Estimates for ideal, clean interfaces

hexagonal Hf5Si3(10-11)/3C-Ag(110) / ML-estimated r2SCAN+rVV10 / work of separation: 2.7 J m⁻²
I41/amd YSi2(103) on Immm V3B4(001) / ML-estimated r2SCAN+rVV10 / work of separation: 3.6 J m⁻²
cubic VFeSb(110)/orthorhombic Sr3GeO(001) / ML-estimated r2SCAN+rVV10 / work of separation: 1.3 J m⁻²
face-centered cubic Pd(100)/tetragonal CuAl2(101) / ML-estimated r2SCAN+rVV10 / work of separation: 4.4 J m⁻²
I4/mmm Gd2BiO2(101) on P6/mmm LaGa2(0001) / ML-estimated r2SCAN+rVV10 / work of separation: 2 J m⁻²
I4/mcm Cr5B3(001) on Fd-3m LaMg2(100) / ML-estimated r2SCAN+rVV10 / work of separation: 3 J m⁻²
β-Ta2N(11-2-1)/CuAu-type NbIr(101) / ML-estimated r2SCAN+rVV10 / work of separation: 4.6 J m⁻²
cubic CsAu(110)/TiO2(101) [I4_1/amd] / ML-estimated r2SCAN+rVV10 / work of separation: 0.5 J m⁻²
cubic Cu3NbSe4(100)/cubic MgAl2O4(100) / ML-estimated r2SCAN+rVV10 / work of separation: 0.9 J m⁻²
CrB-type TaB(010)/tetragonal SnO2(110) / ML-estimated r2SCAN+rVV10 (remark: this method failed a lab check: work of separation) / work of separation: 3.7 J m⁻²
cubic SrHg(110)/cubic BaF2(111) / ML-estimated r2SCAN+rVV10 (remark: this method failed a lab check: work of separation) / work of separation: 0.6 J m⁻²
cubic Nb3Ge(100)/cubic LaNi2(100) / ML-estimated r2SCAN+rVV10 / work of separation: 3.9 J m⁻²
F-43m InAs(111)A on P42/mnm FeGa3(111) / ML-estimated r2SCAN+rVV10 / work of separation: 1.7 J m⁻²
hexagonal V2AlC(0001)/hexagonal TiB2(10-11) / ML-estimated r2SCAN+rVV10 / work of separation: 4.9 J m⁻²
NiAl(110) on LiGaO2(100) (β-NaFeO2 structure) / ML-estimated r2SCAN+rVV10 (remark: this method failed a lab check: a work of adhesion's change between two substrates) / work of separation: 1.9 J m⁻²
cubic CoSi(111)/orthorhombic Ti3B4(001) / ML-estimated r2SCAN+rVV10 / work of separation: 4.3 J m⁻²
P-4m2 HgCdTe2(100) [zincblende (110)] on R-3m AgScO2(01-12) / ML-estimated r2SCAN+rVV10 / work of separation: 0.6 J m⁻²
Cmcm NiB(111) on P-62m Pd2Si(0001) / ML-estimated r2SCAN+rVV10 / work of separation: 2.8 J m⁻²
B2 NdCd(100)/cubic CoSi2(110) / ML-estimated r2SCAN+rVV10 / work of separation: 3.2 J m⁻²
α-SeO2(100)/rhombohedral BiI3(01-12) / ML-estimated r2SCAN+rVV10 / work of separation: 0.2 J m⁻²
CuAu(101)/TaN-terminated ε-Fe2N-structured Ta2N(11−21) interface / ML-estimated r2SCAN+rVV10 (remark: this method has passed no lab check, and failed one on pairs that react) / work of separation: 3.1 J m⁻²
Mg(0001)/BN(0001) (layered boron nitride type) interface / ML-estimated r2SCAN+rVV10 (remark: this method failed its lab check) / work of separation: 0.2 J m⁻²
cubic Co2MnSi(111)/orthorhombic La3TaO7(110) / ML-estimated r2SCAN+rVV10 (remark: this method failed a lab check: work of separation) / work of separation: 1.9 J m⁻²
cubic Laves phase MgCu2(110)/monoclinic BaBiO3(10-1) / ML-estimated r2SCAN+rVV10 (remark: this method failed a lab check: work of separation) / work of separation: 2.6 J m⁻²
TiSi2(001) [Fddd]/D019 Ti3Al(10-10) / ML-estimated r2SCAN+rVV10 / work of separation: 4.1 J m⁻²
CuPd(110)/wurtzite-structured GaN(10−10) interface / ML-estimated r2SCAN+rVV10 (remark: this method failed its lab check) / work of separation: 2.2 J m⁻²
ζ-Fe2N-type V2C(111)/tetragonal Sn(100) / ML-estimated r2SCAN+rVV10 / work of separation: 2.8 J m⁻²
rhombohedral TlBiTe2(0001)/rhombohedral Bi2Te2Se(0001) / ML-estimated r2SCAN+rVV10 / work of separation: 0.3 J m⁻²
I-43d Cu15Si4(100) on Im-3m Mo(100) / ML-estimated r2SCAN+rVV10 / work of separation: 4.2 J m⁻²
monoclinic CuAl(10-1)/rhombohedral KBrO3(11-20) / ML-estimated r2SCAN+rVV10 (remark: this method failed a lab check: work of separation) / work of separation: 4 J m⁻²
rhombohedral ScCl3(0001)/orthorhombic BiNbO4(010) / ML-estimated r2SCAN+rVV10 / work of separation: 0.2 J m⁻²
Al(001)/rhenium trioxide-structured ReO3(110) interface / ML-estimated r2SCAN+rVV10 (remark: this method has passed no lab check, and failed one on pairs that react) / work of separation: 1.6 J m⁻²